Surrogate-model predictions

compound  space group  system  theory  remark  result
zinc-blende InP  F-43m  As on In's site next to interstitial Cr  estimated hybrid DFT (HSE06)  -  binding energy E_b ((As_In–Crᵢ)[+] from As_In[0] + Crᵢ[+], positive = bound) 0.78 eV
wurtzite AlN  P6₃mc, No. 186  B at the Al position complexed with an interstitial Ni atom (B_Al–Niᵢ)  ML-estimated hybrid DFT (HSE06)  shallow levels aren't counted  (-/2-) charge transition level above the VBM 5.59 eV
m-ZrO₂  -  La at the Zr position complexed with P at the Zr position (LaZr–PZr)  ML-estimated hybrid DFT (HSE06)  shallow levels aren't counted  (2+/+) charge transition level above the VBM 0.25 eV
HfO₂  P2₁/c, No. 14  interstitial Mn (Mnᵢ) diffusion, monoclinic, charge state +1  surrogate DFT (r2SCAN)  -  migration barrier 3.08 eV
rutile GeO₂  -  Al at the Ge position complexed with W at the Ge position (AlGe–WGe)  ML-predicted hybrid DFT (HSE06)  -  binding energy E_b ((Al_Ge–W_Ge)[0] from Al_Ge[-] + W_Ge[+], positive = bound) 0.49 eV
wurtzite ZnO  P6₃mc, No. 186  C at the Zn position complexed with In at the Zn position (CZn–InZn)  ML-predicted hybrid DFT (HSE06)  -  binding energy E_b ((C_Zn–In_Zn)[3+] from C_Zn[2+] + In_Zn[+], positive = bound) -0.6 eV
4H-SiC  -  B at the Si position complexed with an interstitial N atom (B_Si–Nᵢ)  ML-predicted hybrid DFT (HSE06)  -  binding energy E_b ((B_Si–Nᵢ)[+] from B_Si[0] + Nᵢ[+], positive = bound) 2.83 eV
corundum (Al₂O₃)  -  F at the O position complexed with Sn at the Al position (FO–SnAl)  ML-hybrid DFT (HSE06)  shallow levels aren't counted  (2-/4-) charge transition level above the VBM 8.02 eV
zinc-blende SiGe  F-43m  P on Si's site next to interstitial Fe, an ordered alloy  ML-hybrid DFT (HSE06)  -  binding energy E_b ((P_Si–Feᵢ)[2+] from P_Si[+] + Feᵢ[+], positive = bound) -0.32 eV
MgO  Fm3̄m, No. 225  interstitial Cu (Cuᵢ) diffusion, rock-salt, charge state +2  estimated DFT (r2SCAN)  -  migration barrier 0.51 eV
β-Ga2O3  C2/m  Ta on Ga's site next to a vacancy of O  ML-estimated hybrid DFT (HSE06)  shallow levels aren't counted  (2+/+) charge transition level above the VBM 3.05 eV
ZrN  Fm3̄m, No. 225  diffusion of the In_Zr-v_Zr complex, rock-salt  ML-predicted DFT (r2SCAN)  -  migration barrier 3.86 eV
zircon-type HfSiO₄  -  Al at the Si position complexed with Ge at the Hf position (AlSi–GeHf)  ML-hybrid DFT (HSE06)  -  binding energy E_b ((Al_Si–Ge_Hf)[3-] from Al_Si[-] + Ge_Hf[2-], positive = bound) -0.44 eV
wurtzite BeO  P6₃mc, No. 186  Si at the O position complexed with Zr at the Be position (SiO–ZrBe)  ML-predicted hybrid DFT (HSE06)  -  binding energy E_b ((Si_O–Zr_Be)[+] from Si_O[-] + Zr_Be[2+], positive = bound) 3.41 eV
cubic BN  -  F at the N position complexed with Ga at the B position (FN–GaB)  ML-predicted hybrid DFT (HSE06)  -  binding energy E_b ((F_N–Ga_B)[+] from F_N[+] + Ga_B[0], positive = bound) 1.33 eV
C  Fd3̄m, No. 227  diffusion of the As_C-v_C complex, diamond-cubic, charge state -1  ML-hybrid DFT (HSE06)  -  migration barrier 8.42 eV